Properties predicted by machine learning for known or invented materials (not first-principles results):

amorphous Ge67Ti33 oxide by ML-r2SCAN+rVV10 (remark: a learned potential made the glass) → material density 3.7 g/cm^3